Estimated by a model fitted to DFT

SiC (silicon carbide) [No. 216], vacancy-mediated Ru diffusion on the C sublattice, 3C, neutral charge state
functional: ML-estimated HSE06
migration barrier: 5.34 eV

TiO2 (titanium dioxide) [No. 141], interstitial Zr (Zr_i) diffusion, anatase, 2+ charge state
functional: ML-predicted r2SCAN
migration barrier: 1.36 eV

WSe2 (tungsten diselenide) [No. 194], interstitial Hf (Hf_i) diffusion, bulk 2H, 1+ charge state
functional: ML-estimated r2SCAN
migration barrier: 1.83 eV

HfO2 (hafnium oxide) [No. 29], vacancy-mediated Te diffusion on the O sublattice, polar orthorhombic, 2+ charge state
functional: ML-r2SCAN
migration barrier: 2.68 eV

ZnS (zinc sulfide) [No. 216], vacancy-mediated N diffusion on the S sublattice, zinc-blende, 1- charge state
functional: ML-estimated HSE06
migration barrier: 2.72 eV

Y2O3 (yttrium oxide) [No. 206], vacancy-mediated Cl diffusion on the O sublattice, bixbyite, 3+ charge state
functional: surrogate r2SCAN
migration barrier: 1.71 eV

GeO2 [P42/mnm], Cr migration by the interstitial mechanism, rutile, charge +1
functional: ML-HSE06
migration barrier: 0.5 eV

AlN (aluminum nitride), interstitial Mn (Mn_i) diffusion, 1+ charge state
functional: ML-estimated r2SCAN
migration barrier: 2.58 eV

BeO (beryllium oxide) [No. 186], interstitial S (S_i) diffusion, wurtzite, 2+ charge state
functional: surrogate HSE06
migration barrier: 1.92 eV

CaF2 [Fm-3m], Sb migration by the interstitial mechanism, fluorite-type, charge +5
functional: ML-predicted r2SCAN
migration barrier: 3.09 eV

Al2O3 (alumina) [No. 167], interstitial Sn (Sn_i) diffusion, corundum, 2+ charge state
functional: estimated r2SCAN
migration barrier: 2.51 eV

YOF (yttrium oxyfluoride) [No. 166], interstitial Au (Au_i) diffusion, rhombohedral, 1+ charge state
functional: surrogate r2SCAN
migration barrier: 1.27 eV

GaP [F-43m], Sb migration by the interstitial mechanism, zinc-blende, charge +1
functional: ML-estimated r2SCAN
migration barrier: 0.92 eV

CdTe (cadmium telluride), vacancy-mediated Ta diffusion on the Cd sublattice, 2- charge state
functional: ML-HSE06
migration barrier: 1.46 eV

La2O3 (lanthanum oxide) [No. 164], vacancy-mediated Cl diffusion on the O sublattice, hexagonal, 1- charge state
functional: ML-estimated HSE06
migration barrier: 2.89 eV

HfSiO4 [I41/amd], N migration by the interstitial mechanism, zircon-type, charge +1
functional: ML-predicted r2SCAN
migration barrier: 1.87 eV